Surrogate-model predictions

{"compound": "monoclinic ZrO2", "system": "nearest-neighbour pair of one Sr atom in place of a host Zr atom and interstitial O", "method": "ML-HSE06", "remark": "shallow levels aren't counted", "transition level above valence band (0/-2) [eV]": 1.72}
{"compound": "polar orthorhombic HfO2", "system": "C occupying one Hf site and W on the Hf sublattice on neighbouring sites", "method": "ML-estimated HSE06", "binding energy (positive if they attract) (C_Hf(-4) + W_Hf(-1) → C_Hf–W_Hf(-5)) [eV]": 0.58}
{"compound": "SiC", "space_group": "F-43m", "system": "O(Si) diffusing via V(Si) [0], 3C", "method": "ML-predicted r2SCAN", "activation energy for migration [eV]": 6.6}
{"compound": "hafnon, HfSiO4", "system": "As_O-V_O pair in the +1 charge state", "method": "ML-r2SCAN", "migration barrier [eV]": 2.65}
{"compound": "sapphire (Al2O3)", "system": "Fe_Al-Sc_Al complex", "method": "ML-HSE06", "remark": "shallow levels aren't counted", "+2/+1 level relative to the VBM [eV]": 0.48}
{"compound": "cubic BAs", "space_group": "F-43m", "system": "nearest-neighbor pair of a H_i interstitial and Ag replacing a B atom", "method": "ML-HSE06", "remark": "shallow levels aren't counted", "charge transition level (0/-1) below the conduction band minimum [eV]": 1.19}
{"compound": "BN", "space_group": "F-43m", "system": "S at a N site paired with interstitial Na", "method": "estimated HSE06", "remark": "shallow levels aren't counted", "energy of the +1/0 transition above the valence band top [eV]": 5.33}
{"compound": "β-Ga2O3", "system": "Nb_Ga-Li_i pair", "method": "estimated HSE06", "binding energy with the Fermi level at mid-gap [eV]": -0.66}